Surrogate-model predictions for real and hypothetical materials (not simulated directly).

We ran ML-HSE06 on PaGaSrO₅ (C2/c) and found that its optical permittivity ε_opt is 3.5.

We ran ML-HSE06 on VSr₃O₅ (I4̄2d) and found that its optical permittivity ε_opt is 3.5.

When ZrO(C2O4) (P2/c) is calculated with ML-HSE06, the optical permittivity ε_opt is 3.3.

When NbBaPO₆ (P312) is calculated with ML-HSE06, the optical permittivity ε_opt is 3.4.

When ZrHo₂S₅ (Pmn2₁) is calculated with ML-r²SCAN and r²SCAN+rVV10, the optical permittivity ε_opt is 8.

We ran ML-HSE06 on Tl4Ca3O9 (P4/mbm) and found that its optical permittivity ε_opt is 4.9.

When Ba3Sr4CaSi3Sn (P-1) is calculated with ML-r²SCAN, the r2SCAN-calculated ε_inf is 14.

When KBrO₃ (R3m) is calculated with ML-HSE06, the optical permittivity ε_opt is 2.7.

We ran ML-r²SCAN and r²SCAN+rVV10 on Ga₃ZnKP₄ (P3m1) and found that its optical permittivity ε_opt is 9.

When Al₂LiAgTe₄ (I4̄) is calculated with ML-r²SCAN, the r2SCAN-calculated ε_inf is 6.5.

We ran ML-r²SCAN on Nb₅Ta₃Na₃Cs₅O₂₄ (P1) and found that its r2SCAN-calculated ε_inf is 4.2.

We ran ML-HSE06 on TcRb₂F₆ (R3) and found that its optical permittivity ε_opt is 2.2.

When dolomite-type MgSnB₂O₆ is calculated with ML-HSE06, the optical permittivity ε_opt is 3.1.

When LiSi₃BO₈ (P4̄) is calculated with ML-r²SCAN, the r2SCAN-calculated ε_inf is 2.4.

When InBeLiAsP (Pmm2) is calculated with ML-r²SCAN, the r2SCAN-calculated ε_inf is 9.

When CdSbO₂Br (Cmcm) is calculated with ML-r²SCAN, the optical permittivity ε_opt is 4.8.

We ran ML-r²SCAN on Mo₃ZrZn₄O₁₂ (Cm) and found that its r2SCAN-calculated ε_inf is 6.0.

We ran ML-r²SCAN on Be₃Cd₄Ge₃O₁₂Se (P4̄3n) and found that its optical permittivity ε_opt is 3.5.

We ran ML-r²SCAN on Mg₈TeSe₂S₅ (I4̄) and found that its r2SCAN-calculated ε_inf is 4.1.

When NbLa₂RbO₆ (I4mm) is calculated with ML-HSE06, the optical permittivity ε_opt is 3.6.

When V₂HgLiO₄F₄ (P2/c) is calculated with ML-HSE06, the optical permittivity ε_opt is 3.4.

We ran ML-HSE06 on V₄Ag₂SrO₁₂ (P4/nbm) and found that its optical permittivity ε_opt is 3.9.

We ran ML-r²SCAN on Mg₄HoO₁₀B₃ (Cm) and found that its optical permittivity ε_opt is 2.9.

When ScHo₃S₆ (Ia3̄) is calculated with ML-r²SCAN, the r2SCAN-calculated ε_inf is 5.8.

We ran ML-r²SCAN+U+rVV10 and HSE06 on NiF₄ (P1) and found that its optical permittivity ε_opt is 3.0.

We ran ML-r²SCAN on Cd2CuBTe2S8 (P212121) and found that its optical permittivity ε_opt is 7.1.

We ran ML-HSE06 on K12MnSnTe32S8 (P21/c) and found that its optical permittivity ε_opt is 8.

When TmCuS2 (Pnma) is calculated with ML-HSE06, the optical permittivity ε_opt is 6.3.

When CdAgKS₂ (P2/c) is calculated with ML-HSE06, the optical permittivity ε_opt is 4.5.

When Pb₁₅BaSe₁₆ (Im3̄m) is calculated with ML-HSE06, the optical permittivity ε_opt is 15.

When Ba₆Te₃Se₂S (P1̄) is calculated with ML-r²SCAN and r²SCAN+rVV10, the optical permittivity ε_opt is 5.1.

We ran ML-HSE06 on Rb2VO3 (Cmce) and found that its optical permittivity ε_opt is 2.9.